A fitted model's guesses

When Rh3Se8 on GaSb(110) is calculated with ML-r2SCAN with HSE06 band edges (remark: this method failed a lab check), the E_c − E_F at the interface is 0.35 eV.
When the VB2–Si(100) interface is calculated with ML-r2SCAN with HSE06 band edges (remark: this method failed a lab check), the E_c − E_F at the interface is 0.50 eV.
We ran ML-DFT (r2SCAN) on BaGd2O4 in Cmcm and found that its effective mass of electrons is 0.71 m_e.
We ran ML-DFT (r2SCAN) on one germanium and one tellurium atom with their lattice sites swapped in Zr5GeTe3 in P6_3/mcm (charge: 0) and found that its formation energy of a close antisite pair is 1.07 eV.